Compound, Space group, Case, Method, Remark, Result
SrPd3Ti4O12, Im-3, -, ML-DFT-r2SCAN, -, effective mass of a hole (m*_h) 3.7 mₑ
LiVO2(OH)2, Pm, (10-1) surface plane, ML-r2SCAN+rVV10, -, VBM depth below vacuum 7.04 eV
CdAlAsO, P63, -, ML-r2SCAN+rVV10, -, E_f -1.31 eV/atom
Sr2PO3N, Pnma, Co incorporated on the Sr sublattice, ML-DFT-HSE06, further charges may be stable, transition level ε(-/0) measured from the VBM 3.34 eV
La3S4/InP(110) stack, -, -, ML-DFT-r2SCAN, -, interface energy per unit area 0.52 J m⁻²
SiGe (Ge content 78.125%)/SiGe (Ge content 96.875%) heterostructure on Si0.75Ge0.25(001), -, -, ML-HSE06 with spin–orbit coupling, this method failed a lab check, conduction band discontinuity ΔE_c (positive if higher in Si0.03125Ge0.96875) 0.08 eV
ZrNb14W, Cmmm, -, ML-DFT-r2SCAN, -, intraband plasma frequency 6.54 eV
Co70Ni15C8Mo7 amorphous alloy, -, -, ML-DFT-r2SCAN, a learned potential made the glass; the modulus is about 15% above a fully relaxed glass's, tensile modulus 155 GPa
LaYSe3, Pnma, -, ML-r2SCAN+rVV10, -, electron band mass 0.52 mₑ
Ti2VCu, P4/mmm, (001) surface plane, ML-DFT-r2SCAN, -, WF 4.09 eV
GeTe2Sb2O10, C2/c, -, ML-r2SCAN+U, -, effective mass of a hole (m*_h) 2.47 mₑ
CdMgSe (Cd content 75%)/AlSb heterostructure on Zn0.25Cd0.75Se(001), -, -, ML-HSE06 with spin–orbit coupling, this method failed a lab check, conduction band discontinuity ΔE_c (positive if higher in AlSb) 0.95 eV
Ti3RhNi2, P4mm, -, ML-DFT-r2SCAN, -, intraband plasma frequency 3.47 eV
amorphous ZrO2 with a Mn3In overlayer, -, -, ML-DFT-r2SCAN, a learned potential made the glass; this method failed a lab check, effective work function (EWF) 4.16 eV
InGeSe, R-3m, "S on Se's site, in the growth that favours it most", ML-r2SCAN+rVV10 with HSE06 band edges, further charges may be stable, ΔH_f (E_F = E_VBM + E_g/2) 0.03 eV
V(110) on KTaO3(110) (cubic perovskite structure), -, -, ML-r2SCAN+rVV10 with HSE06 band edges, -, n-SBH -0.35 eV
NdRh2Ge2, I4/mmm, -, ML-DFT-r2SCAN, -, bulk modulus B 137 GPa
NaSn2I3Br2, Cmcm, -, ML-DFT-r2SCAN, -, modulus of rigidity (G) 5.6 GPa
Au2PdGa, Fmmm, -, ML-DFT-r2SCAN, -, intraband plasma frequency 5.77 eV
Ta5In15Pd6Pt4, Cm, (131) surface plane, ML-DFT-r2SCAN, -, WF 4.39 eV
K3PaF7, Cm, -, ML-DFT-HSE06, -, ε_∞ 2.02
ScRhIrSi2, I-4m2, -, ML-DFT-r2SCAN, -, modulus of rigidity (G) 98 GPa
BL MnI2, -, -, ML-r2SCAN+rVV10, this method failed a lab check, separation work 0.198 J m⁻²
amorphous Ga43Se57, -, -, ML-r2SCAN+rVV10, a learned potential made the glass, tensile modulus 40.6 GPa
Sr3WO6, Cmce, -, ML-r2SCAN+U, without LO-TO splitting, ω_max(Γ) 840 cm-1
BiAsO3, P21, "neutral vacant O site, O-rich chemical potentials", ML-DFT-r2SCAN, -, formation energy 3.07 eV
Co56Ta29Fe15 amorphous alloy, -, -, ML-DFT-r2SCAN, a learned potential made the glass, volumetric mass density 12.06 g cm⁻³
Ti7B4O3, Immm, (411) surface plane, ML-DFT-r2SCAN, -, surface energy per unit area 2.13 J m⁻²
LuCu3Si3SbS3O9, Pnma, -, ML-r2SCAN+U, -, electron band mass 7.7 mₑ
a-TiO2-HfO2-Bi2O3 (molar ratio 64.9:30.4:4.7), -, -, ML-DFT-r2SCAN, a learned potential made the glass, static relative permittivity ε_r 26.8
PaP2O7, Pa-3, -, ML-DFT-r2SCAN, -, effective mass of a hole (m*_h) 27.8 mₑ
Os(0001)–ML BiOBr interface, -, -, ML-r2SCAN+rVV10 with HSE06 band edges, this method failed a lab check, n-SBH -0.36 eV